Estimates, from a fitted model

Columns: ML-estimated band gap energy [eV]; ML-estimated point of fusion [K]; ML-estimated total thermal conductivity [W/(m K)]; ML-estimated mean atomic volume [Å³]
CuGa0.99Sn0.01S2: 2.4 1500 5.6 18.82
Ag1.85Na0.15ZnPbS4: 1.5 1000 0.79 23.4
Cd12Ga2Te12Se3: 1.3 1200 1.2 31.6
S7.5Mo0.5O (space group Pca21): 2.0 410 1.8 24.4
GdTe2HO8 (space group Pbca): 3.5 1200 2.5 12.76
Cs3AlO3: 4.2 1100 0.79 22.8
RbAg11P4O16: 2.6 1000 0.9 14.27
CrLu2Br2O11: 2.8 980 1.5 14.33
Yb2HgSe4: 1.4 1400 1.1 26.9
Cd3AgPO6: 3.0 1400 2.1 13.33
YTiN0.08O2.92: 1.3 2300 3.3 11.53
KNbAg2Se4: 1.9 980 0.56 28.2
Pd2.4Cd1.6SN2O6: 2.3 1000 2.6 14.39
GeBiTe3: 0.15 840 0.71 32.2
CrAg(ISe3)2: 1.0 780 0.64 27.2
Sr0.9Y0.1TiO3: 3.3 2200 5.9 11.95
Rb6ZnO4 (space group P63mc): 2.8 950 1.0 22.4
Na2MgGe2S6: 3.0 940 1.4 23.0
LiCr0.63Mn1.37O4: 1.3 1500 3.2 10.03
EuKSnS4: 1.5 1100 1.3 26.8
Na2RhSe8: 1.3 760 1.0 24.7
LiFeBe2O3F2: 2.8 1300 6.7 9.55
ClSTi: 1.4 1200 3.4 20.8
S3As1.8Rh0.2: 1.7 650 1.8 23.0